Surrogate-model predictions

Crystal; Space group; System; Theory; Result
wurtzite BeO; -; F-on-O substitution adjacent to one Zr atom in place of a host Be atom; surrogate HSE06; binding energy (positive if they attract) (F_O(+1) + Zr_Be(0) → F_O–Zr_Be(+1)) 1.3 eV
wurtzite AlN; -; interstitial Na beside Ge in place of one Al atom; surrogate HSE06; energy released by the reaction Ge_Al(+1) + Na_i(+1) → Ge_Al–Na_i(+2) -0.54 eV
α-quartz SiO2; -; interstitial H directly beside a single Cu interstitial; estimated HSE06; association energy for Cu_i(+1) + H_i(+1) → Cu_i–H_i(+2) -1.08 eV
wurtzite gallium nitride; -; pair made of vanadium at an interstitial site and potassium at an interstitial site; estimated HSE06; pairing energy for (K_i-vanadium_i)^{0} from K_i^{+1} + vanadium_i^{0} + e⁻ (isolated defects minus complex) 0.44 eV
m-ZrO2; -; nearest-neighbour pair of the Ti-on-Zr substitution and the Co interstitial; ML-estimated HSE06; binding energy (positive if they attract) (Ti_Zr(0) + Co_i(+1) → Ti_Zr–Co_i(+1)) 0.35 eV
InGaZnO4; P2/m; first-neighbour pair formed by a single Cd atom replacing Ga and Hf at a site normally held by Zn, an ordered alloy; ML-estimated HSE06; energy gain upon Cd_Ga(0) + Hf_Zn(+2) → Cd_Ga–Hf_Zn(+2) 0.23 eV
zinc-blende BAs; -; Zn on B's site next to interstitial H; ML-estimated HSE06; binding energy (positive if they attract) (Fermi level at the conduction band's bottom) -0.4 eV
In0.5Ga0.5As, with In and Ga in alternate (001) planes (the real alloy is mostly random); -; Be at a site normally held by Ga with a single Cl interstitial as its nearest neighbour; ML-HSE06; pair binding energy at total charge 0 0.81 eV
polar orthorhombic HfO2; -; Ag-on-Hf substitution as a nearest neighbour of H at an interstitial site; ML-predicted HSE06; binding energy (positive if they attract) (Ag_Hf(0) + H_i(+1) → Ag_Hf–H_i(+1)) 0.55 eV
3C-SiC; F-43m; nitrogen at a carbon site next to sulfur at a carbon site; surrogate HSE06; binding energy (Fermi level at the conduction band's bottom) -0.11 eV
bixbyite In2O3; -; Mg on In's site next to S on O's site; ML-estimated HSE06; binding energy of the neutral pair 1.2 eV
Hf0.5Zr0.5O2 in hafnia's polar orthorhombic form, with Hf and Zr in alternate (001) planes; -; Fe_Hf-O_i pair; estimated HSE06; binding energy (Fermi level at the host's own trapped hole's level) 0.19 eV